Estimates, from a fitted model

Columns: ML-estimated mean atomic volume [Å³]; ML-estimated enthalpy of formation ΔH_f [eV/atom]
AgC2S2N6F6: 14.59 -0.33
ReBr3 (rhenium tribromide): 29.8 -0.52
Ca-Al-Ni compound Ca3Al2Ni2: 22.1 -0.35
Cu-Au-Ta compound Cu2Au4Ta3: 15.92 -0.11
Zr8H11O5: 9.38 -1.52
Pb4RbSrNaO11: 15.13 -1.46
Cs2Cu2CrF12 (cesium copper chromium fluoride) [P-1]: 16.20 -2.33
VAgPO5 [Pna21]: 11.82 -2.10
Na2P8Se3: 23.0 -0.37
LaH3CSeS7: 19.65 -0.52
Ir2CuGe: 13.45 -0.19
AgS2Y: 22.6 -1.57
Er3Fe5O12: 11.73 -2.60
Rb2Hg3O4: 20.2 -0.89
Sr3Dy4O9 (strontium dysprosium oxide): 15.67 -3.59
Mo2Li2RbCl3O13: 15.76 -1.23
La-Ga compound LaGa: 27.9 -0.66
Ba0.3Sn0.7Pd4Cl6 (barium tin palladium chloride): 23.3 -0.85
Cs7H12Pt4Ta16N16O6: 14.45 -1.13
AlBTi: 12.04 -0.73
LiTe4Ru: 24.9 -0.45
LiCr2H7C2O4: 9.22 -1.00
Sc2W2Se2O13: 13.96 -2.22
Gd5Al3: 26.3 -0.42